Calculated results with some random noise added

approximate r2SCAN gives Ni(i)(0) in polar orthorhombic HfO2 a kinetic barrier to long-range diffusion (along [0 0 1]) of 1.36 eV.